# Predictions of a model fitted to DFT for possibly hypothetical materials (not calculations)

amorphous Cu58Co26P16 by ML-DFT (r2SCAN) (remark: a learned potential made the glass) → mass density (ρ) 8.20 g/cc
amorphous Sb14P7Ga59Se20 by ML-r2SCAN+rVV10 (remark: a learned potential made the glass) → mass density (ρ) 5.23 g/cc
amorphous Se-Si-Te (26 at.% Si and 15 at.% Te, balance Se) by ML-r2SCAN+rVV10 (remark: a learned potential made the glass) → mass density (ρ) 3.73 g/cc
amorphous Co51Fe27Ta22 by ML-DFT (r2SCAN) (remark: a learned potential made the glass) → mass density (ρ) 11.17 g/cc
amorphous Si-Se-Ge (44 at.% Se and 11 at.% Ge, balance Si) by ML-r2SCAN+rVV10 (remark: a learned potential made the glass) → mass density (ρ) 3.51 g/cc
Ni-Ti-B-Ta glass (33 at.% Ti, 8 at.% B and 4 at.% Ta, balance Ni) by ML-DFT (r2SCAN) (remark: a learned potential made the glass) → mass density (ρ) 7.55 g/cc
amorphous Te-Ge-P-Se (28 at.% Ge, 17 at.% P and 16 at.% Se, balance Te) by ML-r2SCAN+rVV10 (remark: a learned potential made the glass) → mass density (ρ) 4.82 g/cc
amorphous (Ti0.83Hf0.17)O2 by ML-r2SCAN+rVV10 (remark: a learned potential made the glass) → mass density (ρ) 4.98 g/cc
amorphous Ga62Al20Cu18 oxide by ML-r2SCAN+rVV10 (remark: a learned potential made the glass) → mass density (ρ) 4.83 g/cc
amorphous IWO (W:In = 63:37) by ML-r2SCAN+rVV10 (remark: a learned potential made the glass) → mass density (ρ) 6.11 g/cc
Ta-P glass (26 at.% P, balance Ta) by ML-DFT (r2SCAN) (remark: a learned potential made the glass) → mass density (ρ) 14.16 g/cc
Ta-Ti-Ni glass (13 at.% Ti and 11 at.% Ni, balance Ta) by ML-DFT (r2SCAN) (remark: a learned potential made the glass) → mass density (ρ) 14.37 g/cc